Machine-learning estimates, not calculations

With ML-r²SCAN+rVV10, we obtain for Fd-3m LiGa(110) on Fddd Sc2S3(001) (remark: this method failed a lab check: work of separation) a work of separation per unit area of 1.13 J m-2.
Calculations on the tetragonal Ni₃P(110)/tetragonal Hf₂Si(001) interface with ML-r²SCAN+rVV10 yield a work of separation per unit area of 4.17 J m-2.
Calculations on the orthorhombic Mo₂C(010)/M-LiTa₃O₈(010) interface with ML-r²SCAN+rVV10 (remark: this method failed a lab check: work of separation) yield a work of separation per unit area of 2.93 J m-2.
With ML-r²SCAN+rVV10, we obtain for the hexagonal Ho(0001)/orthorhombic Ni₂Si(001) interface a work of separation per unit area of 3.89 J m-2.
With ML-r²SCAN+rVV10, we obtain for Immm Na2PtO2(010) on P42/nmc HgI2(001) a work of separation per unit area of 0.51 J m-2.
With ML-r²SCAN+rVV10, we obtain for the FeB-type TiB(210)/cubic InP(110) interface (remark: this method failed a lab check: work of separation) a work of separation per unit area of 1.98 J m-2.
Calculations on Fd-3m LaRu2(111) on F-43m CdTe(111)A with ML-r²SCAN+rVV10 (remark: this method failed a lab check: work of separation) yield a work of separation per unit area of 1.97 J m-2.
With ML-r²SCAN+rVV10, we obtain for the face-centered cubic Au(110)/cubic ScS(100) interface a work of separation per unit area of 1.77 J m-2.
Calculations on the cubic LaPb₃(110)/hexagonal Ru(0001) interface with ML-r²SCAN+rVV10 yield a work of separation per unit area of 2.59 J m-2.
Calculations on the Ce(001)/B-terminated TaB₂(0001) interface with ML-r²SCAN+rVV10 (remark: this method has passed no lab check, and failed one on pairs that react) yield an interface separation energy of 4.31 J m-2.
Calculations on the cubic Ni₃Ge(100)/NaCl-type PaAs(100) interface with ML-r²SCAN+rVV10 yield a work of separation per unit area of 4.1 J m-2.
With ML-r²SCAN+rVV10, we obtain for P-6m2 MoC(10-10) on Fd-3m Si(100) (remark: this method failed a lab check: work of separation) a work of separation per unit area of 3.13 J m-2.